Surrogate-model predictions

Calculations on Ga₂AsP(100) [zincblende (110)] with a ScPd₃(100) overlayer with ML-predicted r2SCAN+rVV10 (remark: this method failed a lab check: work of separation) yield a work of separation of 2.19 J/m².

Calculations on Nb₅N₆(0001) with a TbHg(111) overlayer with ML-predicted r2SCAN+rVV10 yield a work of separation of 3.42 J/m².

Calculations on trigonal GeO₂(10-11) with a BaHI(001) overlayer with ML-predicted r2SCAN+rVV10 yield a work of separation of 0.4 J/m².

With ML-predicted r2SCAN+rVV10, we obtain for RuAl(110) with a Pd₃S(001) overlayer a work of separation of 3.38 J/m².